## tantalum containing dissolved sodium at 800 kelvin
ML-r2SCAN meta-GGA results
free energy of segregation to grain boundaries: -1.00 eV

## Al2HgIn2S5 (space group C2221), temperature: 300
ML-r2SCAN meta-GGA results
mean lattice thermal conductivity with one isotope of each element at 300 K by the Boltzmann equation in r2SCAN: 0.68 W/(m K)

## CuScO₂(112̄2) on InGaO₃(112̄0)
ML-r²SCAN+rVV10 with HSE06 band edges results
valence offset (film less substrate): 1.98 eV

## Pd₃Hf electrode on a-SiO₂
ML-r2SCAN meta-GGA results
remark: a learned potential made the glass
unrelaxed work of separation: 0.67 J/m²

## Cu(111) on CaF2(111) (fluorite structure)
ML-r²SCAN+rVV10 with HSE06 band edges results
electron barrier: 3.99 eV

## SmCo(SeO₃)₂Cl (space group P1̄)
ML-r²SCAN+U results
hole mass: 12.3 m_e

## SrCuAlSe₃ (space group P2₁/m)
ML-r2SCAN meta-GGA results
electronic permittivity by r2SCAN: 6.96

## Mn2Al6V2Rh (space group P1)
ML-r2SCAN meta-GGA results
formation energy: -0.39 eV/atom

## Cs₇Zr₂Fe₃CoAg₄ (space group P6₃/mmc)
ML-HSE06 hybrid DFT results
predicted band gap: 0.21 eV

## ordered Sc₀.₅In₀.₅N (space group Pmc2₁), (0 1 0)-oriented surface, from the bulk band edges
ML-r2SCAN meta-GGA results
ionization energy: 5.27 eV

## melt-quenched amorphous Si₀.₇₁Ta₀.₁₅Y₀.₁₄O₁.₈₃N₀.₁₁₇
ML-r2SCAN meta-GGA results
remark: a learned potential made the glass
formation energy: -2.89 eV/atom

## amorphous Y47Al27Sn26 oxide
ML-HSE06 hybrid DFT results
remark: a learned potential made the glass
predicted gap with tail states: 4.50 eV